Approximate values: calculated results with some random noise added.

The predicted p-type barrier height for monoclinic BiS₂ (101̄) covered by hexagonal Co (101̄0) (remark: this method failed a lab check: a barrier's change between two metals on one substrate), using approximate r2SCAN+rVV10 with HSE06 band edges, is 1.02 eV.
The p-type barrier height that approximate r2SCAN+rVV10 with HSE06 band edges assigns to orthorhombic Te₂SO₇ (110) covered by orthorhombic Co₂Si (001) (remark: this method failed a lab check: a barrier's change between two metals on one substrate) is 3.0 eV.
The predicted p-type barrier height for trigonal MgO₂H₂ (0001) covered by hexagonal Ti (101̄1) (remark: this method failed a lab check: a barrier's change between two metals on one substrate), using approximate r2SCAN+rVV10 with HSE06 band edges, is 5.10 eV.
Our approximate r2SCAN with HSE06 band edges estimate of the p-type barrier height for TaTe₂ in contact with β-Ga₂O₃ (001) (remark: this method failed its lab check) is about 4.1 eV.
The p-type barrier height that approximate r2SCAN+rVV10 with HSE06 band edges assigns to ML HfS₂ contacted by W (110) (remark: the sheet didn't stay whole; this method failed a lab check: a barrier's change between two contacts, against spectra) is 1.35 eV.
